Al₂₀PdPt₃ (space group #12) by ML-r²SCAN => phonon free energy at 200 K 25 meV atom⁻¹
Ba₄Sn₃ZrN₈ (space group #166) by ML-r²SCAN => phonon free energy at 200 K 32 meV atom⁻¹
Sr₂MnAs₂ (space group #72) by ML-r2SCAN+rVV10 => phonon free energy at 200 K -4 meV atom⁻¹
BaZn₂Ga (space group #166) by ML-r²SCAN => phonon free energy at 200 K -17 meV atom⁻¹
Rb₂NaTlF₆ (space group #225) by ML-r²SCAN => phonon free energy at 200 K 5 meV atom⁻¹
BeAl₂S₃Se (space group #1) by ML-r2SCAN+rVV10 => phonon free energy at 200 K 44 meV atom⁻¹
RaSrMgTeO₆ (space group #216) by ML-r²SCAN => phonon free energy at 200 K 46 meV atom⁻¹
MgNi2TeO6 (space group C2/c) by ML-r²SCAN => phonon free energy at 200 K 63 meV atom⁻¹